Predictions of a model fitted to DFT for known or invented materials (not first-principles results)

We ran ML-r²SCAN with HSE06 band edges on a Tl interstitial (Tlᵢ) in Tl₂TeO₆ [P2/c, monoclinic] (remark: further charges may be stable) and found that its (0/+) donor level above the valence band is 1.35 eV.
When MnPt(110) deposited on HfS₂(0001) is calculated with ML-r²SCAN+rVV10 with HSE06 band edges (remark: this method failed a lab check), the n-type Schottky barrier is 0.24 eV.
When Cu(111)/1L-PdS₂ is calculated with ML-r²SCAN+rVV10 with HSE06 band edges (remark: this method failed a lab check), the n-type Schottky barrier is 0.58 eV.
We ran ML-r²SCAN on Fe-W-Ta-B metallic glass (23 at.% W, 22 at.% Ta and 10 at.% B, balance Fe) (remark: a learned potential made the glass) and found that its energy of formation is 0.18 eV atom⁻¹.
When the interchange of one O atom and one Cr atom in CrSi₄O₁₁ [P1, triclinic] (charge: 0) is calculated with ML-r²SCAN, the site-exchange energy for two neighboring atoms is 8.01 eV.
When Na3Np3Sb2SO18 [P4/mmm] is calculated with ML-r²SCAN (remark: without LO-TO splitting), the top zone-centre optical mode is 964 cm-1.
When the (10-14) facet of Au₆Cd₈Al [R-3, rhombohedral] is calculated with ML-r²SCAN, the ΔE_CO* (r2SCAN) is -0.55 eV.
When a-S-As-In (44 at.% As and 6 at.% In, balance S) is calculated with ML-r²SCAN with HSE06's shift (remark: a learned potential made the glass; this method failed a lab check), the predicted E_Tauc is 1.67 eV.
When Mg8Cd8OSe8S7 [Cm] is calculated with ML-HSEsol, the formation enthalpy is -1.15 eV atom⁻¹.
When CuZn₂SeO₆ [C2, monoclinic] is calculated with ML-HSE06, the predicted band gap is 3.02 eV.
When Mg₃O₂Se [I4/mmm, tetragonal] is calculated with ML-r²SCAN+rVV10, the B_0 is 112 GPa.
We ran ML-r²SCAN on the interchange of one Mg atom and one Al atom in MgAg₂Al [Fm-3m, cubic] (charge: 0) and found that its site-exchange energy for two neighboring atoms is 0.30 eV.
We ran ML-r²SCAN+rVV10 on the (001) surface of SrLu(HSiO4)(SiO4)·2H2O [P21] and found that its E_surf is 0.80 J m⁻².
We ran an ML model of a learned potential on amorphous Si91Ti6Y3 oxynitride with 31% N and found that its dens. is 2.66 g/cm³.
We ran ML-r²SCAN on a-SiO₂/a-HfO₂ (oxide layer: 75% Sn + 25% Tl) (remark: a learned potential made the glass; this method failed a lab check; the HfO2 is largely crystalline) and found that its ΔV_T is -0.335 V.
When Lu₂Rh₁₅Al₂ [I4₁/a, tetragonal] is calculated with ML-GGA-PBEsol, the intrinsic resistivity at 300 K is 62 uOhm cm.
When an In₀.₅Ga₀.₅P/AlAs₀.₆₂₅P₀.₃₇₅ heterostructure, pseudomorphic on In₀.₁₂₅Ga₀.₈₇₅As(001) is calculated with ML-HSE06 with spin–orbit coupling (remark: this method failed a lab check), the band offset CBM(AlAs₀.₆₂₅P₀.₃₇₅) − CBM(In₀.₅Ga₀.₅P) is -0.19 eV.
We ran ML-r²SCAN on amorphous ZrO₂ with a largely disordered AgPb metal gate, interfacial oxygen 7 nm⁻² (remark: a learned potential made the glass; this method failed a lab check) and found that its eWF is 5.00 eV.
When LaNi4Pd5 [P21] is calculated with ML-r²SCAN, the B_0 is 144 GPa.
We ran ML-r²SCAN+U on a neutral vacant O site (Va_{O}) in Fr₆Ni₉(VO₄)₈ [P-1, triclinic] (O-rich growth conditions) and found that its energy of formation is 4.41 eV.
When a SnP₃ contact to Ge(111) is calculated with ML-r²SCAN with HSE06 band edges (remark: this method failed a lab check), the n-type Schottky barrier is 0.42 eV.
We ran ML-r²SCAN on a-Al-N-B-C (27 at.% N, 12 at.% B and 11 at.% C, balance Al, mass density 2.261 g cm⁻³) (remark: a learned potential made the glass) and found that its total dielectric constant (electronic + ionic) is 10.5.
When Zr on La's site in La2MgGeO6 [R-3] is calculated with ML-r²SCAN with HSE06 band edges (remark: further charges may be stable), the (0/+) donor level above the valence band is 4.97 eV.
When a H interstitial defect (Hᵢ) in ScSbSe₃ [R3m, rhombohedral] (in the growth regime where the defect forms most readily) is calculated with ML-r²SCAN+rVV10 with HSE06 band edges (remark: further charges may be stable), the E_form (E_F at midgap) is 1.54 eV.
We ran ML-r²SCAN on La₃Rb₃As₄ [I-43d, cubic] and found that its electron band mass is 0.86 m₀.
We ran ML-r²SCAN+rVV10 on C8H6BrN3S [P21/c] and found that its formation enthalpy is 0.07 eV atom⁻¹.
When Cu₃Si₂SbPdPt₄ [P-6m2, hexagonal] is calculated with ML-r²SCAN, the Drude plasma energy ħΩ_p is 4.83 eV.
When a Ba₀.₅Sr₀.₅Hf₀.₅Ti₀.₅O₃/PbTiO₃ heterostructure, pseudomorphic on LaAlO₃(001) is calculated with an ML model of a dielectric-dependent hybrid with spin–orbit coupling (remark: this method failed a lab check), the band offset CBM(PbTiO₃) − CBM(Ba₀.₅Sr₀.₅Hf₀.₅Ti₀.₅O₃) is -0.76 eV.
We ran ML-r²SCAN on a ZrRuSi contact to Si(111), with Ga segregated at the interface and found that its interfacial energy γ is 0.81 J m⁻².
We ran ML-r²SCAN+rVV10 on the (100) facet of GaZr₄Se₈ [F-43m, cubic] and found that its E_surf is 0.45 J m⁻².
When Ca3MnHf2H6 [P-3m1] is calculated with ML-r²SCAN+U, the shear modulus μ is 36.2 GPa.
We ran ML-r²SCAN+rVV10 on the (110) facet of Ba₂P₂S₆ (barium hexathiodiphosphate(IV)) [P2₁/c, monoclinic] (from the bulk band edges) and found that its VBM depth below vacuum is 5.95 eV.